Machine-learning estimates, not calculations

formula  space group  system  functional  Eb (positive = bound) for Fermi energy at mid-gap [eV]
monoclinic hafnium(IV) oxide  P2_1/c, No. 14  vacancy–N defect pair (V_O–N_O)  surrogate DFT-HSE06  0.85